Properties predicted by machine learning for materials that may not exist (not simulated directly)

* amorphous aluminum silicon yttrium oxide (Si/(Al+Si+Y) = 0.31, Y/(Al+Si+Y) = 0.08): ML-r2SCAN meta-GGA (remark: a learned potential made the glass) estimated gap with tail states 4.43 eV
* amorphous tellurium tantalum oxide (Ta/(Te+Ta) = 0.4): ML-r2SCAN meta-GGA (remark: a learned potential made the glass) estimated gap with tail states 2.73 eV
* amorphous lanthanum silicon oxide (Si/(La+Si) = 0.45): ML-r2SCAN meta-GGA (remark: a learned potential made the glass) estimated gap with tail states 4.49 eV
* a-Ga–Ge–S (8 at.% Ga, 35 at.% Ge and 57 at.% S): ML-HSE06 hybrid DFT (remark: a learned potential made the glass) estimated gap without tail states 2.51 eV
* a-SiMgScON (27.5 at.% Si, 7.4 at.% Mg, 2.2 at.% Sc, 57.2 at.% O and 5.7 at.% N): ML-r2SCAN meta-GGA (remark: a learned potential made the glass) estimated gap with tail states 3.77 eV
* amorphous silicon niobium magnesium oxide (Nb/(Si+Nb+Mg) = 0.23, Mg/(Si+Nb+Mg) = 0.08): ML-HSE06 hybrid DFT (remark: a learned potential made the glass) estimated gap with tail states 4.61 eV
* amorphous titanium yttrium silicon tantalum oxide (Y/(Ti+Y+Si+Ta) = 0.31, Si/(Ti+Y+Si+Ta) = 0.12, Ta/(Ti+Y+Si+Ta) = 0.08): ML-r2SCAN meta-GGA (remark: a learned potential made the glass) estimated gap with tail states 3.21 eV
* amorphous tantalum aluminum silicon strontium oxide (Al/(Ta+Al+Si+Sr) = 0.24, Si/(Ta+Al+Si+Sr) = 0.23, Sr/(Ta+Al+Si+Sr) = 0.05): ML-r2SCAN meta-GGA (remark: a learned potential made the glass) estimated gap with tail states 3.80 eV